ML-r²SCAN+rVV10 with HSE06 band edges gives P-3m1 CaI2(0001) on Fm-3m CaO(100) a VBO (CaI2 relative to CaO) of -1.7 eV.
ML-r²SCAN+rVV10 with HSE06 band edges gives the SrMg2Sb2(0001) (P-3m1)/LiZnP(110) (F-43m) heterojunction a VBO (SrMg2Sb2 relative to LiZnP) of 0.2 eV.
ML-r²SCAN+rVV10 with HSE06 band edges gives R-3c Ga2O3(0001) on F-43m GaAs(110) a VBO (Ga2O3 relative to GaAs) of -3.1 eV.
ML-r²SCAN+rVV10 with HSE06 band edges gives the CsO(011) (Immm)/CdTe(110) (F-43m) heterojunction a VBO (CsO relative to CdTe) of 0.9 eV.
ML-r²SCAN+rVV10 with HSE06 band edges gives Pmc21 InGaN2(100) [wurtzite (11-20)] on I4/mmm BaO2(110) a VBO (InGaN2 relative to BaO2) of 1.5 eV.
ML-r²SCAN+rVV10 with HSE06 band edges gives the InF3(11-20) (R-3c)/Mg4Nb2O9(0001) (P-3c1) heterojunction a VBO (InF3 relative to Mg4Nb2O9) of -3.2 eV.
ML-r²SCAN+rVV10 with HSE06 band edges gives the AlGa3N4(010) (Cm) [wurtzite (11-20)]/SnSe(100) (Pnma) heterojunction a VBO (AlGa3N4 relative to SnSe) of -1.5 eV.
ML-r²SCAN+rVV10 with HSE06 band edges predicts that the ZnSnAs2(110) (I-42d)/SrCN2(01-12) (R-3m) heterojunction has a VBO (ZnSnAs2 relative to SrCN2) of 2.0 eV.
ML-r²SCAN+rVV10 with HSE06 band edges gives I-4 ZnAl2Se4(001) on I41/amd TiO2(112) a VBO (ZnAl2Se4 relative to TiO2) of 2.6 eV.
ML-r²SCAN+rVV10 with HSE06 band edges gives Ia-3 Dy2O3(110) on I4/mmm Ca4P2O(001) (remark: 4f levels left out) a VBO (Dy2O3 relative to Ca4P2O) of -3.3 eV.
ML-r²SCAN+rVV10 with HSE06 band edges predicts that the HfO2(001) (P42/nmc)/RbAu(110) (Pm-3m) heterojunction has a VBO (HfO2 relative to RbAu) of -4.0 eV.
ML-r²SCAN+rVV10 with HSE06 band edges predicts that the Ag2BaGeS4(100) (I-42m)/FeSi(100) (P213) heterojunction has a VBO (Ag2BaGeS4 relative to FeSi) of 0.3 eV.
ML-r²SCAN+rVV10 with HSE06 band edges gives the InN(10-10) (P63mc)/HfZrO4(001) (P-1) [baddeleyite (001)] heterojunction a VBO (InN relative to HfZrO4) of 1.9 eV.
ML-r²SCAN+rVV10 with HSE06 band edges predicts that the NaScO2(0001) (R-3m)/InN(11-20) (P63mc) heterojunction has a VBO (NaScO2 relative to InN) of -0.2 eV.
ML-r²SCAN+rVV10 with HSE06 band edges gives R-3c TeO3(10-11) on Pn-3m Ag2O(110) a VBO (TeO3 relative to Ag2O) of -2.2 eV.
ML-r²SCAN+rVV10 with HSE06 band edges predicts that the Ba2PbO4(112) (I4/mmm)/BaSnO3(100) (Pm-3m) heterojunction has a VBO (Ba2PbO4 relative to BaSnO3) of 0.5 eV.